Estimates, from a fitted model

For each compound: ML-estimated bandgap [eV]; ML-estimated shear modulus μ [gigapascals]
TlEuSbO$_3$ = 1.68 19.2
Ba$_4$HgGaInSe$_8$ [#216] = 2.06 18.9
Sn$_2$AgI$_5$ = 1.87 8.8
BaPtSe2 = 0.98 15.7
ZrMnN$_2$ = 1.49 105
Ca$_2$NiClO$_6$ = 3.48 34.5
K$_2$PtC$_4$Br$_{1.95}$N$_4$Cl$_{0.05}$ = 3.63 7.1
chlorine dioxide (ClO$_2$) [#136] = 4.15 6.6
Rb3CoC6N6 = 5.13 10.6
Cu$_2$ZnSn$_{0.07}$Ge$_{0.93}$S$_4$ = 2.06 34.2
Mg$_{0.99}$Cd$_{0.01}$Se = 4.64 40.9
K$_{1.9}$Cs$_{0.1}$AgPS$_4$ = 2.77 9.6
Cu$_{0.1}$Mg$_{0.9}$O = 3.31 109
Ca$_2$InSbO$_6$ = 4.03 77
Hg(ScSe$_2$)$_2$ = 1.01 21.2
Ge$_4$Ru = 0.32 66